Crystal & Space group & Case & Method & Remark & Result \\
\hline
K4BaSb5O15 & P4/mmm & - & ML-r2SCAN & - & shear modulus 109 GPa \\
amorphous 38WO3-33HfO2-29ZrO2 (mol%) & - & - & ML-r²SCAN+rVV10 & a learned potential made the glass & Young's modulus 78 GPa \\
YRh5 on Ge(111) & - & - & ML-r²SCAN with HSE06 band edges & this method failed a lab check & electron barrier 0.6 eV \\
Rb2K2OCl2 & I4/mmm & - & ML-HSE06 & - & estimated band gap 2.3 eV \\
P63/mmc Ho(10-11) on P63/mmc GaSe(0001) & - & - & ML-r²SCAN+rVV10 & this method failed a lab check & work of separation 1.9 J/m² \\
Ta4AlC3(0001) [P6_3/mmc]/CdTe(100) [F-43m] interface, coincidence cell 2 & - & - & ML-r²SCAN+rVV10 & this method failed a lab check & work of separation 2.3 J/m² \\
BaCu2GeSe4 & P3_121 & N_Se, in the growth that favours it most & ML-r²SCAN+rVV10 with HSE06 band edges & further charges may be stable & formation energy with Fermi level in mid gap 2.5 eV \\
PbY2Si2S8 & Cc & - & ML-r2SCAN & - & mean lattice thermal conductivity with one isotope of each element at 300 K by the Boltzmann equation in r2SCAN 0.6 W/(m K) \\
CaPtAs2 & Cmcm & - & ML-r2SCAN & - & energy of formation -0.8 eV/atom \\
SI2O6 (iodosyl sulfate) & C2/c & - & ML-r²SCAN+rVV10 & - & energy of formation -0.7 eV/atom \\
GaAs1−xPx (x = 0.1875)/GaAs interface, pseudomorphic on InP(001) & - & - & ML-HSE06 + spin-orbit coupling & this method failed a lab check & electron barrier from the first layer into the second -0.1 eV \\
Ca3Pd4Pb13 & Pmma & - & ML-r2SCAN & - & shear modulus 15 GPa \\
Te4O9 & R-3 & - & ML-r²SCAN+rVV10 & - & hole mass 2.6 m_e \\
SrSO4 & P21/c & (001) surface & ML-r2SCAN & - & surface energy 0.4 J/m2 \\
GaSb/AlxGa1−xSb (x = 0.625) interface, pseudomorphic on CdSe(110) & - & - & ML-HSE06 + spin-orbit coupling & this method failed a lab check & electron barrier from the first layer into the second 0.4 eV \\
ZnSnSiO5 & Pnnm & - & ML-r2SCAN & - & electronic permittivity 3.1 \\
Cu6Si & R-3m & neutral V_Cu, Cu-rich & ML-r2SCAN & - & defect formation energy 0.6 eV \\
MnGe7O16 & P-4 & - & ML-r2SCAN & - & mean lattice thermal conductivity with one isotope of each element at 300 K by the Boltzmann equation in r2SCAN 6 W/(m K) \\
amorphous La55Si27Ti18 oxide & - & - & an ML model of a learned potential & - & density 5.0 g/cm³ \\
MoSe2 & P63/mmc & Nb on Mo's site, in the growth that favours it most & ML-r²SCAN+rVV10 with HSE06 band edges & further charges may be stable & formation energy with Fermi level in mid gap -0.3 eV \\
YTiSbO6 & Pna2_1 & - & ML-r2SCAN & - & hole mass 5 m_e \\
AgLu4F13 & I-4 & Sc_Lu & ML-r²SCAN with HSE06 band edges & further charges may be stable & transition level above valence band (+1/0) 1.3 eV \\
NiTeO4 & P2/c & - & ML-HSE06 & - & electronic permittivity 4.2 \\
(0001) HgIn2P2 surface & P6_3/mmc & - & ML-r²SCAN+rVV10 & - & work function 4.7 eV \\